Estimated by a model fitted to DFT

BaO(001)–Ir(111) interface; surrogate r2SCAN+rVV10 (remark: this method failed a lab check: a work of adhesion's change between two substrates); work of separation 0.95 J/m²
B2 TiTc(100)/α-Pa(101) junction; surrogate r2SCAN+rVV10; work of separation 6.19 J/m²
cubic PbSe(111)/orthorhombic LaOS(110) junction; surrogate r2SCAN+rVV10; work of separation 0.9 J/m²
413 MAX phase AlTi4N3(0001)/hexagonal Ru2B3(10-11) junction; surrogate r2SCAN+rVV10; work of separation 5.86 J/m²
GaN(10−10)–Au(111) interface; surrogate r2SCAN+rVV10 (remark: this method failed its lab check); work of separation 1.6 J/m²
Pm-3m ScPt(110) on Pm-3m PdCu3(110); surrogate r2SCAN+rVV10; work of separation 3.2 J/m²
MoN-terminated MoN(11−20)–CoAl(110) interface; surrogate r2SCAN+rVV10 (remark: this method has passed no lab check, and failed one on pairs that react); work of separation 3.28 J/m²
cubic YSe(100)/marcasite-type NiSb2(101) junction; surrogate r2SCAN+rVV10; work of separation 1.44 J/m²
Pm-3m SrHg(110) on Amm2 KNbO3(100); surrogate r2SCAN+rVV10 (remark: this method failed a lab check: work of separation); work of separation 1.11 J/m²
P4/nmm LaCuOSe(102) on I4/mmm Sr2TiO4(001); surrogate r2SCAN+rVV10; work of separation 0.96 J/m²
rhombohedral KSmS2(0001)/cubic Li2S(111) junction; surrogate r2SCAN+rVV10; work of separation 0.39 J/m²
AlPO4(10−12)–Ir(111) interface; surrogate r2SCAN+rVV10 (remark: this method failed a lab check: a work of adhesion's change between two substrates); work of separation 0.83 J/m²
hexagonal NiSb(10-10)/tetragonal Ba3SiO5(112) junction; surrogate r2SCAN+rVV10 (remark: this method failed a lab check: work of separation); work of separation 0.59 J/m²
trigonal CaZn2P2(0001)/trigonal MgI2(0001) junction; surrogate r2SCAN+rVV10; work of separation 0.3 J/m²
V2O5(001)–In(101) interface; surrogate r2SCAN+rVV10 (remark: this method failed a lab check: a work of adhesion's change between two substrates); work of separation 0.85 J/m²
TiSi2(010) [Fddd]/monoclinic MoO2(010) junction; surrogate r2SCAN+rVV10; work of separation 2.07 J/m²
Fm-3m PbF2(111) on P-3m1 CaO2H2(0001); surrogate r2SCAN+rVV10; work of separation 0.43 J/m²
hexagonal AlB2(0001)/trigonal SrZn2P2(0001) junction; surrogate r2SCAN+rVV10 (remark: this method failed a lab check: work of separation); work of separation 1.06 J/m²
hcp Tl(10-11)/NaCl-type ThGe(100) junction; surrogate r2SCAN+rVV10; work of separation 1.13 J/m²
orthorhombic Ni2Ge(001)/B27-TiB(001) junction; surrogate r2SCAN+rVV10; work of separation 4.73 J/m²
cubic ScAl3(110)/tetragonal CuInS2(110) junction; surrogate r2SCAN+rVV10 (remark: this method failed a lab check: work of separation); work of separation 1.87 J/m²
fcc Ac(111)/cubic ScPt3(110) junction; surrogate r2SCAN+rVV10; work of separation 4.25 J/m²
P6/mmm NbAu2(10-10) on I41/amd TiO2(112); surrogate r2SCAN+rVV10 (remark: this method failed a lab check: work of separation); work of separation 2.39 J/m²
I4/mmm TiGa3(001) on Fm-3m Rh(110); surrogate r2SCAN+rVV10; work of separation 4.81 J/m²
cubic HoTl(110)/fcc Cu(111) junction; surrogate r2SCAN+rVV10; work of separation 2.59 J/m²
Pm-3m FeNi3(100) on Pnma BaI2(100); surrogate r2SCAN+rVV10 (remark: this method failed a lab check: work of separation); work of separation 0.82 J/m²
orthorhombic Sr3P4(100)/rhombohedral RbHoO2(0001) junction; surrogate r2SCAN+rVV10; work of separation 0.29 J/m²
α-MoB(001)/tetragonal Ti4O5(001) junction; surrogate r2SCAN+rVV10; work of separation 2.85 J/m²
cubic Xe(111)/orthorhombic LaInO3(110) junction; surrogate r2SCAN+rVV10; work of separation 0.23 J/m²
rhombohedral Bi3Se4(0001)/CdSb-type ZnAs(100) junction; surrogate r2SCAN+rVV10 (remark: this method failed a lab check: work of separation); work of separation 0.56 J/m²
cubic GaP(110)/hexagonal PbI2(0001) [4H polytype] junction; surrogate r2SCAN+rVV10; work of separation 0.19 J/m²
orthorhombic VB(010)/B2 YAg(100) junction; surrogate r2SCAN+rVV10; work of separation 3.21 J/m²